K2Na14UTe7O32 (C2/m) was studied in ML-r²SCAN, where its modulus of elasticity equals 89 GPa.

CaZn3Sn3O4 (I41/amd, #141) was studied in ML-r²SCAN, where its ρ equals 5.74 g/cm^3.